Machine-learning estimates for real and hypothetical materials:

ML-r²SCAN run on Al3O5H (C2/c), temperature: 300 finished: isotopically pure average lattice thermal conductivity at room temperature (r2SCAN, BTE) = 22 W/mK
ML-r²SCAN run on Al2AsP (P-42c) finished: isotopically pure average lattice thermal conductivity at room temperature (r2SCAN, BTE) = 58 W/mK
ML-r²SCAN run on MgAl3SiP5 (P21), temperature: 300 finished: isotopically pure average lattice thermal conductivity at room temperature (r2SCAN, BTE) = 37 W/mK
ML-r²SCAN run on Sr2Ag3TaO6 (C2/m), at 300 K finished: isotope-pure lattice thermal conductivity (LTC) = 4 W/mK
ML-r²SCAN run on Sr5Y3Al4B3O20 (Cc), absolute temperature 300 K finished: isotope-pure lattice thermal conductivity (LTC) = 1.7 W/mK
ML-r2SCAN+rVV10 run on Rb2Ag2ThTe4 (C2/m), temperature: 300 finished: isotopically pure average lattice thermal conductivity at room temperature (r2SCAN, BTE) = 0.7 W/mK
ML-r2SCAN+rVV10 run on Na4Sr3Li2SiSn2S12 (Cc), at 300 K finished: isotope-pure lattice thermal conductivity (LTC) = 0.6 W/mK
ML-r2SCAN+rVV10 run on prilocaine (P-1), absolute temperature 300 K finished: isotope-pure lattice thermal conductivity (LTC) = 1.7 W/mK
ML-r²SCAN run on Mg3Al2Si3O12 (Ia-3d), at 300 K finished: isotope-pure lattice thermal conductivity (LTC) = 3.0 W/mK
ML-r²SCAN run on Y4Ge3O12 (P1), absolute temperature 300 K finished: isotope-pure lattice thermal conductivity (LTC) = 2.9 W/mK
ML-r2SCAN+rVV10 run on TaI2Br2 (Cmmm) finished: isotopically pure average lattice thermal conductivity at room temperature (r2SCAN, BTE) = 1.8 W/mK
ML-r²SCAN run on CuRuF7 (Imma), at 300 K finished: isotope-pure lattice thermal conductivity (LTC) = 1.1 W/mK
ML-r2SCAN+rVV10 run on Ca4SnTe5 (P21/m), temperature: 300 finished: isotopically pure average lattice thermal conductivity at room temperature (r2SCAN, BTE) = 2.1 W/mK
ML-r²SCAN run on AlIn7P8 (I41/a), absolute temperature 300 K finished: isotope-pure lattice thermal conductivity (LTC) = 25 W/mK
ML-r²SCAN run on Zn2GaPN4 (Pmn21), absolute temperature 300 K finished: isotope-pure lattice thermal conductivity (LTC) = 47 W/mK
ML-r²SCAN run on C20H38N2O8 (P-1) finished: isotopically pure average lattice thermal conductivity at room temperature (r2SCAN, BTE) = 1.5 W/mK